Q: What does ML-r2SCAN give for SrZr12Sb5O8 in Cm, No. 8?
A: The absorption of a small sphere in water (400 to 700 nm) is 14.7 μm²/μm³.

Q: What does ML-r2SCAN give for TiCu3Zn2 in R3m?
A: The absorption of a small sphere in water (400 to 700 nm) is 16.4 μm²/μm³.

Task: estimate the ML-r²SCAN+rVV10 result for KCuZrTe2S in Cmcm.
Answer: absorption of a small sphere in water (400 to 700 nm) 12.9 μm²/μm³

Q: What does ML-r2SCAN give for Ca4Ag5Sn3 in Cm, No. 8?
A: The absorption of a small sphere in water (400 to 700 nm) is 18.9 μm²/μm³.

Q: What does ML-r²SCAN+rVV10 give for YNbBi2 in I4/mmm, No. 139?
A: The absorption of a small sphere in water (400 to 700 nm) is 12.3 μm²/μm³.

Q: What does ML-r²SCAN+rVV10 give for Sr3Mg2Bi4 in C2/m, No. 12?
A: The absorption of a small sphere in water (400 to 700 nm) is 7.02 μm²/μm³.

Q: What does ML-r2SCAN give for Ta2MoZn in P4/mmm, No. 123?
A: The absorption of a small sphere in water (400 to 700 nm) is 9.5 μm²/μm³.

Task: estimate the ML-r2SCAN result for Ca3Ti5Ni3MoPd13 in Imm2, No. 44.
Answer: absorption of a small sphere in water (400 to 700 nm) 12.4 μm²/μm³

Q: What does ML-r2SCAN give for La2Au3Pb in Pmc21?
A: The absorption of a small sphere in water (400 to 700 nm) is 19.2 μm²/μm³.

Task: estimate the ML-r2SCAN result for Ca2Zn4In3Ga in P-4m2, No. 115.
Answer: absorption of a small sphere in water (400 to 700 nm) 13.7 μm²/μm³

Q: What does ML-r2SCAN give for Mg2Rh2Ga in P4/mbm, No. 127?
A: The absorption of a small sphere in water (400 to 700 nm) is 16.9 μm²/μm³.

Task: estimate the ML-r2SCAN result for Sr2MgSn8 in P4/mmm, No. 123.
Answer: absorption of a small sphere in water (400 to 700 nm) 12.6 μm²/μm³

Task: estimate the ML-r2SCAN result for VIn32Sb3O32 in Cm.
Answer: absorption of a small sphere in water (400 to 700 nm) 9.1 μm²/μm³

Task: estimate the ML-r²SCAN+rVV10 result for Pt2RhAg6 in C2/m.
Answer: absorption of a small sphere in water (400 to 700 nm) 18.8 μm²/μm³

Task: estimate the ML-r2SCAN result for CaNi4B4 in P42/n, No. 86.
Answer: absorption of a small sphere in water (400 to 700 nm) 19.3 μm²/μm³

Q: What does ML-r2SCAN give for LaAgBiO in P4/nmm?
A: The absorption of a small sphere in water (400 to 700 nm) is 8.63 μm²/μm³.

Q: What does ML-r2SCAN give for Pd4InAl3 in R-3m?
A: The absorption of a small sphere in water (400 to 700 nm) is 33.1 μm²/μm³.

Task: estimate the ML-r2SCAN result for ZrVFe2 in Fm-3m.
Answer: absorption of a small sphere in water (400 to 700 nm) 13.3 μm²/μm³

Task: estimate the ML-r2SCAN result for BaCo2Si2 in I4/mmm, No. 139.
Answer: absorption of a small sphere in water (400 to 700 nm) 19.4 μm²/μm³

Task: estimate the ML-r2SCAN result for Sc2Ge3Ru2 in Cmmm, No. 65.
Answer: absorption of a small sphere in water (400 to 700 nm) 13.1 μm²/μm³

Q: What does ML-r2SCAN give for Sc2Pd9Pt in P4/mmm?
A: The absorption of a small sphere in water (400 to 700 nm) is 12.4 μm²/μm³.

Q: What does ML-r2SCAN give for ScRu2CP in I4mm, No. 107?
A: The absorption of a small sphere in water (400 to 700 nm) is 11.7 μm²/μm³.

Q: What does ML-r2SCAN give for VAgNi6 in P4/mmm, No. 123?
A: The absorption of a small sphere in water (400 to 700 nm) is 10.2 μm²/μm³.

Q: What does ML-r2SCAN give for CrIn5NiIr2Rh4 in I4/mmm, No. 139?
A: The absorption of a small sphere in water (400 to 700 nm) is 17.1 μm²/μm³.

Q: What does ML-r2SCAN give for Sc4Sb3P in Cmmm, No. 65?
A: The absorption of a small sphere in water (400 to 700 nm) is 12.4 μm²/μm³.

Task: estimate the ML-r2SCAN result for MgZn2-type ThTc2.
Answer: absorption of a small sphere in water (400 to 700 nm) 9.5 μm²/μm³

Q: What does ML-r2SCAN give for Sr2MgRuO6 in Fm-3m, No. 225?
A: The absorption of a small sphere in water (400 to 700 nm) is 9.9 μm²/μm³.

Task: estimate the ML-r2SCAN result for Hf8Ir12Pd9Rh3 in P4/mbm, No. 127.
Answer: absorption of a small sphere in water (400 to 700 nm) 9.8 μm²/μm³

Task: estimate the ML-r2SCAN result for VW4Nb3 in Immm, No. 71.
Answer: absorption of a small sphere in water (400 to 700 nm) 11.9 μm²/μm³

Task: estimate the ML-r2SCAN result for BaAg6Sb2 in P4/mmm, No. 123.
Answer: absorption of a small sphere in water (400 to 700 nm) 20.1 μm²/μm³

Q: What does ML-r2SCAN give for LaPtSi3 in P2/m, No. 10?
A: The absorption of a small sphere in water (400 to 700 nm) is 13.1 μm²/μm³.

Q: What does ML-r2SCAN give for TiRh4In2Ge in P4/mmm?
A: The absorption of a small sphere in water (400 to 700 nm) is 11.1 μm²/μm³.